Output of a DFT surrogate for materials that may not exist (not simulated directly)

C2 Er2 Ge1 S1 Sc4 Se2 [#12] by ML-HSE06 (remark: 4f levels left out) -> estimated band-gap energy 0.00 eV
cubic Ag₂MoO₄ (110)/hexagonal CuI (101̄0) heterojunction by ML-r2SCAN+rVV10 with HSE06 band edges -> valence band lineup (Ag₂MoO₄ measured from CuI) -1.29 eV
Cl1 F1 O3 Zr1 [#9] by ML-r2SCAN+U -> estimated band-gap energy 3.61 eV
amorphous Zn39W31P24Sn6 oxide by ML-r2SCAN+rVV10 (remark: a learned potential made the glass) -> formation energy -2.14 eV per atom
zinc tungsten oxide [#12], O-site Sc by ML-r2SCAN with HSE06 band edges (remark: further charges may be stable) -> (+/0) charge transition level above the VBM 3.58 eV
junction between ZnO and Ga₀.₆₈₇₅Al₀.₃₁₂₅N, coherently strained to (101̄0)-oriented GaN by ML-HSE06 + spin-orbit coupling (remark: this method failed a lab check) -> valence band lineup (ZnO measured from Al₀.₃₁₂₅Ga₀.₆₈₇₅N) 0.26 eV
As1 Ca2 Mg1 Sb1 [#36] by ML-r2SCAN+rVV10 -> electron effective mass 0.38 m0
As1 B1 Ga2 S2 [#156] by ML-HSE06 -> optical dielectric constant 7.04
O11 Sr1 Ta4 [#182] by ML-r2SCAN -> optical dielectric constant 4.76
(140)-oriented tungsten(VI) oxytetrachloride surface [#87] by ML-r2SCAN+U+rVV10 -> surface energy 0.12 J m⁻²
cubic PbS (100)/hexagonal MgTe (101̄0) heterojunction by ML-r2SCAN+rVV10 with HSE06 band edges -> valence band lineup (PbS measured from MgTe) 0.65 eV
(011̄5)-oriented Hf2 La1 Rh9 surface [#166] by ML-r2SCAN -> E_vac − EF 4.09 eV
CaZnRu(AsO₄)₂(OCu)·Cu₂O [#1] by ML-r2SCAN+U -> electron effective mass 4.5 m0
Ag1 B2 O6 Pd1 [#15] by ML-r2SCAN -> electron effective mass 5.2 m0
junction between BaGe₀.₇₅Hf₀.₂₅O₃ and YLu₀.₇₅Ga₀.₂₅O₃, coherently strained to (001)-oriented PbSnO₃ by an ML model of a dielectric-dependent hybrid + spin-orbit coupling (remark: this method failed a lab check) -> conduction band lineup (YGa₀.₂₅Lu₀.₇₅O₃ measured from BaHf₀.₂₅Ge₀.₇₅O₃) 2.93 eV
ordered Mg₀.₅Zn₀.₅GaAlSSe₃ [#2] by ML-r2SCAN+rVV10 -> G-modulus 21.4 GPa
ordered Li₂Te₀.₅Se₀.₂₅S₀.₂₅ [#139], vacancy on the Se sublattice by ML-HSE06 (remark: further charges may be stable) -> (+/0) charge transition level above the VBM 1.99 eV
junction between In₀.₃₇₅Al₀.₆₂₅As₀.₄₃₇₅Sb₀.₅₆₂₅ and In₀.₈₁₂₅Al₀.₁₈₇₅As₀.₆₈₇₅Sb₀.₃₁₂₅, coherently strained to (001)-oriented In₀.₆₂₅Al₀.₃₇₅As by ML-HSE06 + spin-orbit coupling (remark: this method failed a lab check) -> conduction band lineup (In₀.₈₁₂₅Al₀.₁₈₇₅As₀.₆₈₇₅Sb₀.₃₁₂₅ measured from In₀.₃₇₅Al₀.₆₂₅As₀.₄₃₇₅Sb₀.₅₆₂₅) -0.77 eV
amorphous TiLaScSiOx (Ti:La:Sc:Si = 43:23:19:15) by ML-HSE06 (remark: a learned potential made the glass) -> estimated bandgap with tail states 4.56 eV
TiC (110) (rock salt type) with a RuAl (110) overlayer by ML-r2SCAN+rVV10 (remark: this method failed a lab check) -> interfacial work of separation 4.65 J m⁻²
junction between Ga₀.₆₈₇₅In₀.₃₁₂₅As and In₀.₁₂₅Ga₀.₈₇₅As₀.₈₇₅P₀.₁₂₅, coherently strained to (001)-oriented In₀.₀₆₂₅Ga₀.₉₃₇₅As by ML-HSE06 + spin-orbit coupling (remark: this method failed a lab check) -> conduction band lineup (In₀.₁₂₅Ga₀.₈₇₅As₀.₈₇₅P₀.₁₂₅ measured from In₀.₃₁₂₅Ga₀.₆₈₇₅As) 0.21 eV
SnBiP2 [R-3m] by ML-PBEsol + spin-orbit coupling -> resistivity ρ at 300 K 14.3 μΩ cm
Be1 La2 O6 Si1 [#3] by ML-r2SCAN -> incompressibility 134 GPa
ScNiSi/Ge (111) interface by ML-r2SCAN -> interfacial energy 0.44 J m⁻²